Estimates for ideal, clean interfaces

Q: What does ML-predicted r²SCAN+rVV10 give for monoclinic MnPS3(001) grown on cubic LaP(100)?
A: The work of interfacial separation is 0.5 J m⁻².

Q: What does ML-predicted r²SCAN+rVV10 give for cubic LaCd(110) grown on cubic ZnAl2O4(110) (remark: this method failed a lab check: work of separation)?
A: The work of interfacial separation is 1.6 J m⁻².

Task: estimate the ML-predicted r²SCAN+rVV10 result for tetragonal Ta3B2(110) grown on hexagonal YCu5(0001).
Answer: work of interfacial separation 4 J m⁻²

Q: What does ML-predicted r²SCAN+rVV10 give for P-6m2 MoP(10-11) on Pm-3m YPd3(110)?
A: The work of interfacial separation is 3.5 J m⁻².

Q: What does ML-predicted r²SCAN+rVV10 give for bcc Na(110) grown on cubic SrPd2(100)?
A: The work of interfacial separation is 1.2 J m⁻².

Q: What does ML-predicted r²SCAN+rVV10 give for trigonal SnSe2(0001) grown on scheelite CaWO4(101)?
A: The work of interfacial separation is 0.3 J m⁻².

Task: estimate the ML-predicted r²SCAN+rVV10 result for hexagonal GaN(11-20) grown on 1:2 ordered perovskite Ba3MgNb2O9(0001).
Answer: work of interfacial separation 1.3 J m⁻²

Q: What does ML-predicted r²SCAN+rVV10 give for monoclinic NbTe2(10-1) grown on monoclinic Ta6S(10-1)?
A: The work of interfacial separation is 1.6 J m⁻².